Surrogate-model predictions

Pm-3n Nb3Pt(111) on P63/mmc AuSn(0001) by surrogate r2SCAN+rVV10 -> work of separation W_sep 3.73 J/m2